Q: What does ML-HSE06+SOC give for In0.375Ga0.625As0.8125Sb0.1875/GaAsSb (Sb fraction 0.6875), coherently strained to (110)-oriented InAs0.4375P0.5625 (remark: this method failed a lab check)?
A: The hole barrier from the first layer into the second is -0.27 eV.

Q: What does ML-HSE06+SOC give for In0.125Al0.25Ga0.625As/In0.5625Al0.125Ga0.3125P, coherently strained to (110)-oriented AlAs0.4375P0.5625 (remark: this method failed a lab check)?
A: The hole barrier from the first layer into the second is 0.46 eV.

Q: What does ML-HSE06+SOC give for In0.5Ga0.5As/In0.3125Ga0.6875As on Al0.5Ga0.5As(110) (remark: this method failed a lab check)?
A: The hole barrier from the first layer into the second is 0.06 eV.

Q: What does ML-HSE06+SOC give for ZnTe/In0.3125Al0.375Ga0.3125As0.6875Sb0.3125 on GaAs0.125Sb0.875(110) (remark: this method failed a lab check)?
A: The hole barrier from the first layer into the second is -0.27 eV.